# Neural-network predictions for possibly hypothetical materials (not calculations)

formula, theory, remark, energy per unit area required to separate the layers [J m⁻²]
NiTeO3 bilayer, ML-r2SCAN+rVV10, this method failed a lab check, 0.451